Surrogate-model predictions

ML-r2SCAN+rVV10 gives a film of orthorhombic KO(110) on cubic BeTe(110) a work of separation of 0.34 J/m².
ML-r2SCAN+rVV10 predicts that a film of cubic Mo3Ge(110) on cubic BeTe(110) (remark: this method failed a lab check: work of separation) has a work of separation of 2.13 J/m².